Estimates for ideal, clean interfaces

{"compound": "monoclinic Ta6S (100)/hexagonal WC (11-20) interface", "method": "ML-predicted r2SCAN+rVV10", "W_sep [J m-2]": 4.22}
{"compound": "La (001)/CaZrO3 (001)", "method": "ML-predicted r2SCAN+rVV10", "remark": "this method failed a lab check: a work of adhesion's change between two substrates", "W_sep [J m-2]": 1.37}
{"compound": "orthorhombic Y3Ge5 (001)/tetragonal TiAlN2 (001) [rock salt (100)] interface", "method": "ML-predicted r2SCAN+rVV10", "W_sep [J m-2]": 2.34}
{"compound": "Pm-3m TmAu(100) on Fdd2 Y3Ge5(011)", "method": "ML-predicted r2SCAN+rVV10", "W_sep [J m-2]": 2.54}
{"compound": "PuBr3-type DyCl3 (010)/hexagonal MoS2 (0001) interface", "method": "ML-predicted r2SCAN+rVV10", "W_sep [J m-2]": 0.19}
{"compound": "monoclinic Ta2O5 (110)/tetragonal SrTiN2 (001) interface", "method": "ML-predicted r2SCAN+rVV10", "W_sep [J m-2]": 1.56}
{"compound": "tetragonal NbAs (001)/half-Heusler LiZnN (100) interface", "method": "ML-predicted r2SCAN+rVV10", "remark": "this method failed a lab check: work of separation", "W_sep [J m-2]": 2.61}
{"compound": "P6/mmm LaZn5(0001) on P42/mnm IrO2(101)", "method": "ML-predicted r2SCAN+rVV10", "W_sep [J m-2]": 3.43}
{"compound": "P63/mmc Hf3Al3C5(0001) on Pm-3m BaMoO3(111)", "method": "ML-predicted r2SCAN+rVV10", "W_sep [J m-2]": 2.94}
{"compound": "cubic ScAuSn (110)/cubic antiperovskite Ca3PN (110) interface", "method": "ML-predicted r2SCAN+rVV10", "W_sep [J m-2]": 1.61}
{"compound": "trirutile Bi2MgO6 (110)/orthorhombic BaMgF4 (010) interface", "method": "ML-predicted r2SCAN+rVV10", "W_sep [J m-2]": 0.52}
{"compound": "monoclinic TaSb2 (10-1)/rhombohedral InBO3 (10-14) interface", "method": "ML-predicted r2SCAN+rVV10", "remark": "this method failed a lab check: work of separation", "W_sep [J m-2]": 0.89}
{"compound": "cubic V3Ge (100)/tetragonal TiGa3 (112) interface", "method": "ML-predicted r2SCAN+rVV10", "W_sep [J m-2]": 3.17}
{"compound": "hexagonal ZnO (11-20)/monoclinic LaTaO4 (100) interface", "method": "ML-predicted r2SCAN+rVV10", "W_sep [J m-2]": 1.07}
{"compound": "orthorhombic Ti9Se2 (010)/cubic Lu2Ti2O7 (110) interface", "method": "ML-predicted r2SCAN+rVV10", "remark": "this method failed a lab check: work of separation", "W_sep [J m-2]": 1.71}
{"compound": "I4/mmm MoSi2(110) on P63mc Ru7B3(10-10)", "method": "ML-predicted r2SCAN+rVV10", "W_sep [J m-2]": 4.89}
{"compound": "hexagonal Dy (0001)/L12 NbRh3 (111) interface", "method": "ML-predicted r2SCAN+rVV10", "W_sep [J m-2]": 3.94}
{"compound": "tetragonal TiAl (001)/cubic Sc3InN (100) interface", "method": "ML-predicted r2SCAN+rVV10", "W_sep [J m-2]": 2.99}
{"compound": "orthorhombic In4Te3 (010)/orthorhombic YF3 (010) interface", "method": "ML-predicted r2SCAN+rVV10", "W_sep [J m-2]": 0.21}
{"compound": "Fddd TiGe2(010) on F-43m InAs(100)", "method": "ML-predicted r2SCAN+rVV10", "remark": "this method failed a lab check: work of separation", "W_sep [J m-2]": 1.56}
{"compound": "I4/mmm CaO2(001) on R-3 Y6WO12(01-12)", "method": "ML-predicted r2SCAN+rVV10", "W_sep [J m-2]": 1.03}
{"compound": "tetragonal V5Si3 (101)/α-V3S (101) interface", "method": "ML-predicted r2SCAN+rVV10", "W_sep [J m-2]": 4.73}
{"compound": "fcc Al (111)/antiperovskite Ti3InN (111) interface", "method": "ML-predicted r2SCAN+rVV10", "W_sep [J m-2]": 2.89}
{"compound": "monoclinic ZrTe3 (001)/tetragonal TiAl3 (001) interface", "method": "ML-predicted r2SCAN+rVV10", "W_sep [J m-2]": 1.79}